ML-r2SCAN+rVV10 gives amorphous In0.69Ge0.13Mg0.13Zn0.05O1.475 (remark: a learned potential made the glass) a formation energy of -1.9 eV/atom.